Machine-learning estimates, not calculations

Task: estimate the ML-predicted r2SCAN+rVV10 result for the NiSb2(010) [Pnnm]/Fe4N(100) [Pm-3m] interface.
Answer: work of interfacial separation 2.6 J/m^2

Task: estimate the ML-predicted r2SCAN+rVV10 result for Ca(111) on PtSi(011) (MnP structure) (remark: this method has passed no lab check, and failed one on pairs that react).
Answer: work of separation (WoS) 2.6 J/m^2

Q: What does ML-predicted r2SCAN+rVV10 give for the ZrB2(10-11) [P6/mmm]/TmTl(111) [Pm-3m] interface?
A: The work of interfacial separation is 2.5 J/m^2.

Task: estimate the ML-predicted r2SCAN+rVV10 result for the CrB(111) [Cmcm]/Y5Ge3(10-10) [P63/mcm] interface.
Answer: work of interfacial separation 3.2 J/m^2

Task: estimate the ML-predicted r2SCAN+rVV10 result for MgSiN2(100) covered by Ni(001) (remark: this method failed its lab check).
Answer: work of separation (WoS) 2.6 J/m^2

Q: What does ML-predicted r2SCAN+rVV10 give for OsO2(101) covered by In(101) (remark: this method has passed no lab check, and failed one on pairs that react)?
A: The work of separation (WoS) is 1.4 J/m^2.

Q: What does ML-predicted r2SCAN+rVV10 give for P63/mmc Os(0001) on I4/mmm In(110)?
A: The work of interfacial separation is 3 J/m^2.

Q: What does ML-predicted r2SCAN+rVV10 give for the LiH(100) [Fm-3m]/BiSe2(100) [C2/m] interface?
A: The work of interfacial separation is 0.4 J/m^2.

Task: estimate the ML-predicted r2SCAN+rVV10 result for the GdScO3(001) [Pnma]/MoSe2(0001) [P63/mmc] interface.
Answer: work of interfacial separation 0.5 J/m^2

Q: What does ML-predicted r2SCAN+rVV10 give for Fm-3m Pd(110) on P-3m1 SnSe2(0001) (remark: this method failed a lab check: work of separation)?
A: The work of interfacial separation is 2 J/m^2.

Q: What does ML-predicted r2SCAN+rVV10 give for the Cu(111) [Fm-3m]/ZnGeN2(100) [Pna21] interface (remark: this method failed a lab check: work of separation)?
A: The work of interfacial separation is 2.2 J/m^2.

Task: estimate the ML-predicted r2SCAN+rVV10 result for the Fe2B(101) [I4/mcm]/TaSi2(0001) [P6422] interface.
Answer: work of interfacial separation 4.4 J/m^2